Neural-network predictions for materials that may not exist (not simulated directly)

[ML-r2SCAN+rVV10] Ru(0001)/YSi(111) (CrB type) interface (remark: this method failed a lab check): ideal work of separation (W_sep) = 3.61 J/m^2
[ML-r2SCAN+rVV10] Ir(111)/WC-terminated W2C(110) (ζ-Fe2N type) interface (remark: this method failed a lab check): ideal work of separation (W_sep) = 4.91 J/m^2